Estimated by a model fitted to DFT

| formula | system | functional | migration barrier [eV] |
|---|---|---|---|
| ZnO | interstitial Nb (Nb_{i}) diffusion, q = +5 | surrogate r²SCAN | 1.65 |